Surrogate-model predictions

compound & theory & remark & work of separation [J/m²] \\
\hline
Sr(111) on top of Nb2C(01−11) (anti-CdI2 type) & surrogate r2SCAN+rVV10 & this method has passed no lab check, and failed one on pairs that react & 1.75 \\
body-centered cubic W(110) on a RuO2(110) substrate & surrogate r2SCAN+rVV10 & - & 4.09 \\